ML-HSE06, on the structure from r²SCAN+U gives CuGeO3 (P4/nmm) an optical permittivity ε_opt of 3.35.
ML-r²SCAN predicts that the TaNi2Ga/6H-SiC(000-1) contact has an energy per unit interface area of 1.67 J/m^2.
ML-r²SCAN+rVV10 gives Ag(111) deposited on PbWO4(101) (remark: this method failed a lab check) a W_sep of 0.51 J/m^2.
ML-r²SCAN+rVV10 gives glassy GeTeS (atomic ratio Ge:Te:S = 18:64:18) (remark: a learned potential made the glass) a density (d) of 4.95 g/cm^3.
ML-r²SCAN predicts that I dissolved in Cu at 400 K has a ΔG_seg (bulk → GB) of -1.32 eV.
ML-r²SCAN gives YMg2FeGe2 (P63/mmc) a plasma frequency ω_p of 2.04 eV.
ML-r²SCAN+rVV10 predicts that amorphous Al63La32Ta5 oxide (remark: a learned potential made the glass) has a density (d) of 4.70 g/cm^3.
ML-r²SCAN+rVV10 predicts that Im-3m Cr(100) on F-43m HoNiSb(110) (remark: this method failed a lab check) has a W_sep of 2.24 J/m^2.
ML-r²SCAN predicts that Cu5Ag (Cmmm) has a plasma frequency ω_p of 8.63 eV.
ML-r²SCAN predicts that Mg2Sc2Zn7Co8Au3 (Cmcm) has an estimated bandgap of 0.00 eV.
ML-r²SCAN+rVV10 gives C2/m Sr2Ru3O10(100) deposited on P-4m2 AlInAs2(100) [zincblende (110)] (remark: this method failed a lab check) a W_sep of 1.71 J/m^2.
ML-r²SCAN gives Sr5(BO3)3F (Pnma) an electron band mass of 0.54 mₑ.
ML-r²SCAN+D4 gives NdAl3O6 (Pbca) (remark: 4f levels left out) an estimated bandgap of 5.10 eV.
ML-r²SCAN predicts that glassy Si–La–O–N (36.8 at.% Si, 1.9 at.% La, 30.6 at.% O and 30.6 at.% N) (remark: a learned potential made the glass) has a static relative permittivity of 7.28.
ML-r²SCAN predicts that Ca8Y16Pd6Ru3 (C2/m) has an estimated bandgap of 0.00 eV.
ML-r²SCAN predicts that Na2ZnSiS4 (I-4) has a static ε_r of 8.1.
ML-r²SCAN+rVV10 with HSE06 band edges gives Ni(001) deposited on BeO(11−20) an electron barrier height of 5.15 eV.
ML-r²SCAN gives Mo9As11 (P6_3/m) (remark: without LO-TO splitting) a top zone-centre optical mode of 315 cm⁻¹.
ML-r²SCAN gives MnY2Pt (F-43m) a ΔH_f of -0.61 eV/atom.
ML-PBEsol gives BaTa2Sb2O9 (Fmm2) an estimated bandgap of 2.09 eV.
ML-DD-r²SCANH with spin-orbit coupling gives Li9PdPb2O10 (Cmc2_1) an estimated bandgap of 2.90 eV.
ML-PBEsol predicts that the (120) surface of TiV2Ga (Ama2) has a work function φ of 4.04 eV.
ML-r²SCAN gives TaSb (C2/m) a bulk elastic modulus of 122 GPa.
ML-r²SCAN predicts that the Pt7Cu/ZnS(110) contact has an energy per unit interface area of 1.11 J/m^2.
ML-r²SCAN+rVV10 predicts that In2AlAsP2 (Cc) (at a temperature of 300 K) has a phonon thermal conductivity of the isotopically pure crystal of 22.5 W/m·K.
ML-r²SCAN gives ScTa5Ti5ZnC5 (P6_3/mmc) an estimated bandgap of 0.00 eV.
ML-r²SCAN gives Na7LiPtO6 (P2_1/c) an electron band mass of 13.7 mₑ.
ML-r²SCAN gives Ba3MgCa2W2O12 (P1) (remark: without LO-TO splitting) a top zone-centre optical mode of 842 cm⁻¹.
ML-HSE06 gives glassy Al–Si–Sr–O–N (20.1 at.% Al, 14.6 at.% Si, 4.7 at.% Sr, 53.3 at.% O and 7.3 at.% N) (remark: a learned potential made the glass) an estimated bandgap with tail states of 4.58 eV.
ML-r²SCAN+rVV10 gives Zn(0001) deposited on ThO2(110) (remark: this method failed a lab check) a W_sep of 0.96 J/m^2.
ML-r²SCAN gives amorphous Ge45Se24Te31 (remark: a learned potential made the glass) a static relative permittivity of 25.4.
ML-r²SCAN+rVV10 gives a single Ge ↔ As site swap in Ge2As2S7 (Pba2) (charge: 0) a total energy change on exchanging the positions of two nearby atoms of 1.46 eV.